Estimates for ideal, clean interfaces

Mo2GaC(0001) covered by WTe2(001) was studied in ML-r2SCAN+rVV10, where its interfacial work of separation equals 1.9 J/m^2.
Within ML-r2SCAN+rVV10, hexagonal Co(10-11) covered by Y4C5(110) is found to have an interfacial work of separation of 3.01 J/m^2.
Within ML-r2SCAN+rVV10, FeNi3(100) covered by Mo3Ga(100) is found to have an interfacial work of separation of 5.18 J/m^2.
Li(110) on ZrSiO4(101) (zircon structure) was studied in ML-r2SCAN+rVV10 (remark: this method failed a lab check: a work of adhesion's change between two substrates), where its interfacial work of separation equals 1.94 J/m^2.
Within ML-r2SCAN+rVV10, HoTe(100) covered by CuAl(001) is found to have an interfacial work of separation of 1.69 J/m^2.
Rh(111) covered by HfMo2(111) was studied in ML-r2SCAN+rVV10, where its interfacial work of separation equals 5.98 J/m^2.
Within ML-r2SCAN+rVV10, Tl2PtCl6(100) covered by KSmS2(0001) is found to have an interfacial work of separation of 0.57 J/m^2.
Within ML-r2SCAN+rVV10, YB6(110) covered by V3Sb(110) is found to have an interfacial work of separation of 5.51 J/m^2.
Within ML-r2SCAN+rVV10, Nb2Se3(10-1) covered by TaSe3(10-2) is found to have an interfacial work of separation of 0.39 J/m^2.
Within ML-r2SCAN+rVV10, SrZnF4(101) covered by ThIr5(10-10) (remark: this method failed a lab check: work of separation) is found to have an interfacial work of separation of 1.99 J/m^2.
C2/m Pt3Si(11-1) on Pnma SrCaSi(001) was studied in ML-r2SCAN+rVV10 (remark: this method failed a lab check: work of separation), where its interfacial work of separation equals 2.68 J/m^2.
Within ML-r2SCAN+rVV10, LiZn(100) covered by Y5Si3(10-10) is found to have an interfacial work of separation of 1.7 J/m^2.